Compound	Space group	Case	Method	Remark	Result
monoclinic Ta₂BeB	P2₁/m	-	ML-r2SCAN	-	formation energy -0.54 eV/atom
Ge₀.₄₈P₀.₁Se₀.₂₇S₀.₁₅ glass	-	-	ML-r²SCAN with HSE06's shift	a learned potential made the glass; this method failed a lab check	predicted optical gap E_opt from Tauc extrapolation 0.70 eV
orthorhombic In₂(O₂)F₆	Fmmm	-	ML-r²SCAN+rVV10	-	average electron effective mass 0.73 m0
orthorhombic HgSiS	Pmmn	(011) face	ML-r²SCAN+rVV10	-	specific surface energy 0.32 J/m²